Machine-learning estimates, not calculations

We ran ML-estimated r2SCAN on diffusing Fe interstitials, q = +3 in SiC (P63mc) (4H) and found that its activation energy for migration is 2.77 eV.

We ran ML-estimated HSE06 on a nearest-neighbor pair of Ca on the Ga site and Al substituting for In in InGaZnO4 (P2/m) (an ordered alloy) and found that its energy released by the reaction Al_In(0) + Ca_Ga(0) → Al_In–Ca_Ga(0) is 0.37 eV.

When a complex of In in place of one Ga atom and Si at a N site in wurtzite GaN (P63mc) is calculated with ML-HSE06, the defect-pair binding energy for In_Ga(0) + Si_N(-1) → In_Ga–Si_N(-1) is -0.04 eV.

We ran estimated HSE06 on Be on the Hf sublattice in the first coordination shell of a single Be interstitial in monoclinic HfO2 (P21/c) and found that its fixed-charge binding energy for Be_Hf(0) + Be_i(+2) → Be_Hf–Be_i(+2) is 1.35 eV.

We ran surrogate HSE06 on Ga on the O sublattice and the F_O substitutional defect side by side in hafnon, HfSiO4 and found that its complex binding energy with E_F at the conduction band's bottom is 0.17 eV.

We ran estimated HSE06 on the As vacancy beside As replacing a Ga atom in zinc-blende GaAs (F-43m) (remark: shallow levels aren't counted) and found that its thermodynamic charge transition level (0/-1) from the valence band is 0.93 eV.